ML estimates for real and hypothetical materials (not calculations)

| formula | space group | case | theory | remark | result |
|---|---|---|---|---|---|
| RbGdH4 (rubidium gadolinium hydride) | #15 | - | ML-r2SCAN+rVV10 | - | formation energy -0.5 eV per atom |
| Sc4Zn2InGa | R-3m | - | ML-r²SCAN | - | bulk modulus 80 GPa |
| Hg2ZnS3 (mercury zinc sulfide) | #44 | - | ML-r2SCAN+rVV10 | - | shear modulus 19 GPa |
| ZrB12/GaP (100) interface | - | - | ML-r²SCAN | - | interface energy 1.4 J/m² |
| ordered LiSn0.5Si0.5S2 | #121 | (102) surface plane | ML-r²SCAN | - | ionization energy 5.5 eV |
| β-AlxIn1−xGaO3 (x = 0.5)/β-Ga2O3 heterostructure grown on β-Al0.75Ga1.25O3(010) | - | - | an ML model of a dielectric-dependent hybrid+SOC | this method failed a lab check | hole barrier from the first layer into the second 0.3 eV |
| Ni (111)/SnSe monolayer contact | - | - | ML-r2SCAN+rVV10 | - | unrelaxed work of separation 1.7 J/m² |
| YTe2Se homobilayer | - | - | ML-r2SCAN+rVV10 | this method failed a lab check | work of separation 0.39 J/m² |
| fcc Al (110)/α-BiTaO4 (010) interface | - | - | ML-r2SCAN+rVV10 with HSE06 band edges | this method failed a lab check | electron barrier 1.2 eV |
| HfSnSe4O12 | #50 | absolute temperature 300 K | ML-r²SCAN | - | isotopically pure lattice thermal conductivity 1.7 W/(m K) |
| CdGa2Se3 | C2/m | (100) surface | ML-RPBE | - | adsorption energy of H by RPBE 1.4 eV |
| non-crystalline germanium-tellurium-selenium (19 at.% Ge, 66 at.% Te and 15 at.% Se) | - | - | ML-r2SCAN+rVV10 | a learned potential made the glass | density 5.2 g/cm³ |
| W3Lu/amorphous HfSiO4 interface, with 7 O/nm² at the interface | - | - | ML-r²SCAN | a learned potential made the glass | unrelaxed work of separation 2.3 J/m² |
| Ca2Mg2(CN2)N2 | #62 | - | ML-HSE06 | - | formation energy -0.8 eV per atom |
| MgCd2Te3 (magnesium cadmium telluride) | #36 | - | ML-HSE06 | - | estimated band gap 2.2 eV |
| hexagonal Co (0001)/antiperovskite Na3OCl (100) interface | - | - | ML-r2SCAN+rVV10 with HSE06 band edges | this method failed a lab check | electron barrier 0.6 eV |